ML estimates for real and hypothetical materials (not calculations)

With an ML model of a dielectric-dependent hybrid+SOC, we obtain for the Ba0.5Pb0.5TiO3/Y0.5Bi0.5Al0.25Sc0.75O3 heterojunction grown on GdScO3(001) (remark: this method failed a lab check) a hole barrier from the first layer into the second of -0.16 eV.

With ML-r2SCAN with HSE06's shift, we obtain for amorphous Ni52Nb48 oxynitride with 24% N (remark: a learned potential made the glass; this method failed a lab check) a predicted Tauc gap of 3.23 eV.